## triclinic Cl6PtS2 (P-1), (1-10) surface
ML-r2SCAN+rVV10 results
γ_surf: 0.15 J m⁻²

## Ta3CuAl6 (P21/c), (001) surface
ML-DFT-r2SCAN results
γ_surf: 1.88 J m⁻²

## tetragonal Si4TaW4 (I4/mmm), (110) surface
ML-DFT-r2SCAN results
γ_surf: 2.22 J m⁻²

## monoclinic CGaSbTi2 (P21/m), (10-2) surface
ML-DFT-r2SCAN results
γ_surf: 0.94 J m⁻²

## hexagonal GeHf3Mo2V2Y4 (P63/mmc), (10-10) surface
ML-DFT-r2SCAN results
γ_surf: 1.43 J m⁻²

## monoclinic BiO12SbTa2Ti2 (C2), (101) surface
ML-DFT-r2SCAN results
γ_surf: 0.85 J m⁻²

## orthorhombic BiGaO5Sc7 (Pmm2), (120) surface
ML-DFT-r2SCAN results
γ_surf: 0.95 J m⁻²

## tetragonal Ir4NiY5 (P4/mmm), (101) surface
ML-DFT-r2SCAN results
γ_surf: 1.58 J m⁻²